According to ML-RPBE, a (210)-oriented surface of orthorhombic SnGaGe [Pnma, No. 62] has an O adsorption energy (RPBE) of 0.15 eV.
At the ML model of the study of adsorption in HSE06 (starting from r²SCAN's structures) level, the (0001) surface of Fe2ZnN [P63/mmc] shows an adsorption energy E$_{ads}$ of OH calculated with the HSE06 hybrid functional of -0.80 eV.
At the ML-r2SCAN level, a (10-11)-oriented surface of trigonal K$_4$Cr$_4$Te$_7$Se [P3m1, No. 156] shows a H$_2$O adsorption energy (r2SCAN) of -0.82 eV.
At the ML model of the study of adsorption in HSE06+D4 (starting from r²SCAN's structures) level, the (10-14) surface of HfTiPt2 [R-3m] shows a HSE06+D4 adsorption energy of hydrogen of -0.86 eV.
According to an ML model of the study of adsorption in HSE06+D4 (starting from r²SCAN's structures), the (101) surface of Ti2Sc2In [P42/mnm] has a HSE06+D4 adsorption energy of nitrogen of -3.50 eV.
At the ML model of the study of adsorption in HSE06 (starting from r²SCAN's structures) level, a (211)-oriented surface of monoclinic MnPd$_4$Ga [P2/m, No. 10] shows a ΔE_F* (HSE06) of -0.46 eV.
According to ML-RPBE, a (0001)-oriented surface of trigonal CaPa$_2$S$_6$ [P-31m, No. 162] has a H adsorption energy (RPBE) of 0.77 eV.
At the ML-RPBE level, a (102)-oriented surface of orthorhombic W$_3$GaCa$_5$ [Pnma, No. 62] shows a C adsorption energy (RPBE) of 1.87 eV.
At the ML-RPBE level, a (001)-oriented surface of orthorhombic Ni$_8$Si [Fmm2, No. 42] shows a DFT-RPBE OH adsorption energy of -0.08 eV.
According to ML-RPBE, a (111)-oriented surface of cubic Ca$_6$Zn$_{16}$N [Im-3m, No. 229] has a DFT-RPBE HCOO adsorption energy of -2.72 eV.
At the ML model of the study of adsorption in HSE06 (starting from r²SCAN+rVV10's structures) level, the (10-14) surface of Ta2CSe [R-3m] shows a ΔE_O* (HSE06) of -0.69 eV.
According to an ML model of the study of adsorption in HSE06+D4 (starting from r²SCAN+rVV10's structures), a (100)-oriented surface of tetragonal ZrCr$_4$Ge$_8$ [I4/mmm, No. 139] has an E$_{ads}$ of CO (HSE06+D4) of -1.57 eV.